Q: What does ML-r²SCAN+rVV10 give for 1L GaSe contacted by PtTe₂?
A: The energy per unit area to separate the interface into unrelaxed slabs is 0.24 J/m².

Task: estimate the ML model of a dielectric-dependent hybrid with spin–orbit coupling result for BiLu₀.₅Sc₀.₅O₃/PbSnO₃, pseudomorphic on LaGaO₃(001) (remark: this method failed a lab check).
Answer: conduction-band edge of PbSnO₃ above that of BiSc₀.₅Lu₀.₅O₃ -0.78 eV